Machine-learning estimates, not calculations

[ML-estimated HSE06] α-Al2O3, P-In pair (P_Al–In_Al): pairing energy (isolated defects minus complex) for In_Al[0] + P_Al[2+] → (In_Al–P_Al)[2+] = 0.16 eV
[surrogate HSE06] C in Fd-3m, vanadium (V, which isn't a vacancy) on C's site next to interstitial N: pairing energy (isolated defects minus complex) for neutral defects = 3.06 eV
[surrogate HSE06] monoclinic ZrO2, Si-Al pair (Si_Zr–Al_Zr): pairing energy (isolated defects minus complex) for Al_Zr[−] + Si_Zr[2−] → (Al_Zr–Si_Zr)[3−] = 0.14 eV
[ML-HSE06] Si2N2O in Cmc2_1, #36, Li-O pair (Li_i–O_N): pairing energy (isolated defects minus complex) for O_N[−] + Li_i[−] → (O_N–Li_i)[2−] = 1.9 eV